Estimates for ideal, clean interfaces

orthorhombic Y3Ge5(010) deposited on hexagonal ThNi2(10-10); ML-predicted r2SCAN+rVV10; work of separation: 3.4 J/m²
Cmcm YGe(001) on P-43m Cu3NbSe4(110); ML-predicted r2SCAN+rVV10 (remark: this method failed a lab check: work of separation); work of separation: 1.3 J/m²
cubic Fe(100) deposited on cubic GdSb(100); ML-predicted r2SCAN+rVV10; work of separation: 2.6 J/m²
cubic RuAl(100) deposited on hexagonal TiSe(10-10); ML-predicted r2SCAN+rVV10; work of separation: 4.1 J/m²
cubic ZrRu(111) deposited on hexagonal NbSe2(0001); ML-predicted r2SCAN+rVV10; work of separation: 2.5 J/m²
tetragonal CuGaSe2(110) deposited on orthorhombic BaSiN2(010); ML-predicted r2SCAN+rVV10; work of separation: 0.5 J/m²
trigonal Sb2Te(0001) deposited on trigonal NiTe2(0001); ML-predicted r2SCAN+rVV10; work of separation: 0.4 J/m²
rhombohedral LaAlO3(11-20) deposited on rhombohedral Sr3V2O8(01-12); ML-predicted r2SCAN+rVV10; work of separation: 1.3 J/m²
cubic LaRu2(111) deposited on cubic ScRh3(110); ML-predicted r2SCAN+rVV10; work of separation: 3.4 J/m²
AgMg(110) deposited on anti-anatase-type Mo2N(101); ML-predicted r2SCAN+rVV10 (remark: this method has passed no lab check, and failed one on pairs that react); work of separation: 2.7 J/m²
hexagonal Ta3AlC2(0001) deposited on rhombohedral KLaTe2(11-20); ML-predicted r2SCAN+rVV10 (remark: this method failed a lab check: work of separation); work of separation: 1.4 J/m²
tetragonal Si3Ge(110) [diamond structure (100)] deposited on tetragonal Ga2AsP(001) [zincblende (100)]; ML-predicted r2SCAN+rVV10; work of separation: 2.5 J/m²
hexagonal Nb3S4(10-10) deposited on tetragonal W5Si3(110); ML-predicted r2SCAN+rVV10; work of separation: 2 J/m²
cubic V3Sb(110) deposited on tetragonal Zr2Ni(211); ML-predicted r2SCAN+rVV10; work of separation: 4.4 J/m²
cubic MgCu2(111) deposited on tetragonal In(101); ML-predicted r2SCAN+rVV10; work of separation: 2 J/m²
rhombohedral Y2C(0001) deposited on cubic Pt(111); ML-predicted r2SCAN+rVV10; work of separation: 4.7 J/m²